Neural-network predictions

[ML-r²SCAN with HSE06 band edges] Cu2S4SiZn [#31], phosphorus-on-silicon substitution (PSi) (remark: further charges may be stable): transition level above valence band (+1/0) = 1.53 eV